According to ML-r2SCAN+U, Ca5Ba3O12F in P21 has an effective mass of electrons of 13.2 m_e.

At the ML-r2SCAN+rVV10 level, CaYCuTe3 in P21/m shows an effective mass of electrons of 0.42 m_e.

According to ML-r2SCAN+rVV10, Sc3ZrLi2PS10 in C2, no. 5 has an effective mass of electrons of 1.04 m_e.

According to ML-r2SCAN+U, CrIn2MgF6 in Pmmn, no. 59 has an effective mass of electrons of 0.65 m_e.

At the ML-r2SCAN+U+rVV10 level, NiCr2O7 in Cmcm shows an effective mass of electrons of 3.7 m_e.

At the ML-r2SCAN+rVV10 level, GaK2RbAs2 in Ibam, no. 72 shows an effective mass of electrons of 0.176 m_e.

At the ML-r2SCAN+rVV10 level, C7H4BrN3O2 in P21/c, no. 14 shows an effective mass of electrons of 5.9 m_e.

According to ML-r2SCAN+rVV10, BaCa3Zn2BiSb3 in Cmc21 has an effective mass of electrons of 0.28 m_e.

At the ML-r2SCAN level, LiMnFeO4 in Imma shows an effective mass of electrons of 1.34 m_e.

At the ML-r2SCAN+rVV10 level, SnAg2Te2 in Pm, no. 6 shows an effective mass of electrons of 0.252 m_e.

At the ML-r2SCAN level, Nb4Li13N10Br3 in Fm-3m, no. 225 shows an effective mass of electrons of 1.14 m_e.

At the ML-r2SCAN+rVV10 level, C12H16MoO7P in P-1, no. 2 shows an effective mass of electrons of 14.7 m_e.

According to ML-r2SCAN, TlGeF3 in P1, no. 1 has an effective mass of electrons of 1.01 m_e.

At the ML-r2SCAN+rVV10 level, C10Zn14N2O6 in P21/c, no. 14 shows an effective mass of electrons of 1.14 m_e.

According to ML-r2SCAN+rVV10, InAgRb2Cl6 in Fm-3m, no. 225 has an effective mass of electrons of 0.31 m_e.

At the ML-r2SCAN level, Ca10P6O24S in P-3, no. 147 shows an effective mass of electrons of 0.78 m_e.